Estimated by a model fitted to DFT

Ga2O3(01-12) (R-3c) on top of LaRhO3(110) (Pnma) by estimated r2SCAN+rVV10 -> work of separation W_sep 2.15 J/m2
Fe(110)/CaF2(110) stack by estimated r2SCAN+rVV10 (remark: this method failed a lab check: a work of adhesion's change between two substrates) -> work of separation W_sep 0.58 J/m2
Li(111) (Im-3m) on top of LuPO4(110) (I41/amd) by estimated r2SCAN+rVV10 (remark: this method failed a lab check: work of separation) -> work of separation W_sep 0.98 J/m2
HfO2(001) (P42/nmc) on top of ZrO2(100) (Pca21) by estimated r2SCAN+rVV10 -> work of separation W_sep 3.69 J/m2
ThP(100) (Fm-3m) on top of TaB2(10-11) (P6/mmm) by estimated r2SCAN+rVV10 -> work of separation W_sep 2.32 J/m2
HfTe3(001) (P21/m) on top of La(0001) (P63/mmc) by estimated r2SCAN+rVV10 -> work of separation W_sep 2.09 J/m2
P4/mbm Mo3B2(100) on Pbcn W2C(111) by estimated r2SCAN+rVV10 -> work of separation W_sep 5.27 J/m2
NbIr3(110) (Pm-3m) on top of SiO2(100) (P41212) by estimated r2SCAN+rVV10 (remark: this method failed a lab check: work of separation) -> work of separation W_sep 2.65 J/m2
Hf5Ge3(0001) (P63/mcm) on top of Ti2GaC(0001) (P63/mmc) by estimated r2SCAN+rVV10 -> work of separation W_sep 3.96 J/m2
YPO4(110) (I41/amd) on top of Ba3In2O6(001) (I4/mmm) by estimated r2SCAN+rVV10 -> work of separation W_sep 0.72 J/m2
Sc5Si3(10-10) (P63/mcm) on top of Li3As(10-10) (P63/mmc) by estimated r2SCAN+rVV10 (remark: this method failed a lab check: work of separation) -> work of separation W_sep 1.4 J/m2
CsICl2(10-11) (R-3m) on top of SiO2(10-10) (P3221) by estimated r2SCAN+rVV10 -> work of separation W_sep 1.15 J/m2
R-3m MoB2(10-11) on Imm2 Cu2GeTe3(121) by estimated r2SCAN+rVV10 -> work of separation W_sep 2.2 J/m2
K2SnCl6(100) (Fm-3m) on top of MgTe2(100) (Pa-3) by estimated r2SCAN+rVV10 -> work of separation W_sep 0.3 J/m2
Fm-3m PtIn2(110) on Imma BaAg2(112) by estimated r2SCAN+rVV10 -> work of separation W_sep 1.6 J/m2
Co2AlSi2(11-20) (P-3m1) on top of LaH2(110) (Fm-3m) by estimated r2SCAN+rVV10 -> work of separation W_sep 1.6 J/m2
MoO2(101) (P42/mnm) on top of BaAgSb(0001) (P63/mmc) by estimated r2SCAN+rVV10 (remark: this method failed a lab check: work of separation) -> work of separation W_sep 0.93 J/m2
Sm(0001) (P63/mmc) on top of Ru(0001) (P63/mmc) by estimated r2SCAN+rVV10 -> work of separation W_sep 3.9 J/m2
TiB(001) (Pnma) on top of Pt2Si(112) (I4/mmm) by estimated r2SCAN+rVV10 -> work of separation W_sep 3.71 J/m2
Fd-3m CoCr2O4(110) on Pnma CaZrO3(001) by estimated r2SCAN+rVV10 -> work of separation W_sep 2.71 J/m2
R-3 La4Ti3O12(01-12) on R-3m Ba3P2O8(0001) by estimated r2SCAN+rVV10 -> work of separation W_sep 1.23 J/m2
Fm-3m LuS(100) on Pmmn Cu3Sn(001) by estimated r2SCAN+rVV10 -> work of separation W_sep 1.51 J/m2
Fe3Al2Si4(010) (Cmcm) on top of InP(110) (F-43m) by estimated r2SCAN+rVV10 (remark: this method failed a lab check: work of separation) -> work of separation W_sep 1.68 J/m2
Ti3AlC2(0001) (P63/mmc) on top of TaRu(110) (P4/mmm) by estimated r2SCAN+rVV10 -> work of separation W_sep 5.01 J/m2